Machine-learning estimates, not calculations

hexagonal Pt2B (10-10) on a tetragonal CuGaS2 (101) substrate by ML-predicted r2SCAN+rVV10 (remark: this method failed a lab check: work of separation) -> work of separation 1.28 J/m²
Be(0001) on Sn-ended CaSnO3(010) (orthorhombic perovskite structure) by ML-predicted r2SCAN+rVV10 (remark: this method failed a lab check: a work of adhesion's change between two substrates) -> work of separation 2.35 J/m²